Estimated by a model fitted to DFT

## cubic BaF2(111) on α-SrTa2O6(100)
ML-estimated r²SCAN+rVV10 results
work of separation W_sep: 0.74 J/m2

## hexagonal Ti2GaC(0001) on cubic LaRh2(111)
ML-estimated r²SCAN+rVV10 results
work of separation W_sep: 3.14 J/m2